Q: What does ML-r2SCAN meta-GGA give for rhombohedral AsCeLi2P in No. 166 (remark: without LO-TO splitting)?
A: The highest-frequency Γ mode without LO–TO splitting is 369 cm-1.

Q: What does ML-r2SCAN meta-GGA give for monoclinic O7Sc8 in No. 13?
A: The bulk modulus B_0 is 160 GPa.

Task: estimate the ML-HSE06 with spin–orbit coupling result for an In0.125Al0.0625Ga0.8125As/GaAs0.5625Sb0.4375 heterostructure, strained to GaAs (001) (remark: this method failed a lab check).
Answer: conduction band offset (GaAs0.5625Sb0.4375 relative to In0.125Al0.0625Ga0.8125As) 0.25 eV

Task: estimate the ML-HSE06 with spin–orbit coupling result for an In0.25Ga0.75As/Al0.4375Ga0.5625As0.1875Sb0.8125 heterostructure, strained to In0.5625Ga0.4375As (110) (remark: this method failed a lab check).
Answer: valence band offset (In0.25Ga0.75As relative to Al0.4375Ga0.5625As0.1875Sb0.8125) -0.45 eV

Q: What does ML-r²SCAN+rVV10 give for ML ZrS3/IrO2(110)?
A: The unrelaxed W_sep is 0.80 J m⁻².

Q: What does ML-r²SCAN+rVV10 with HSE06 band edges give for AgMg(110) on BN(110) (zinc blende structure)?
A: The Schottky barrier to the conduction band is 2.30 eV.

Task: estimate the ML-r2SCAN meta-GGA result for rhombohedral Mo2N12Pu2Ra3Sr in No. 146.
Answer: CBM effective mass 7.0 m0

Q: What does ML-r2SCAN meta-GGA give for a HfNi/HfO2 stack (remark: a learned potential made the glass; this method failed a lab check)?
A: The EWF is 3.57 eV.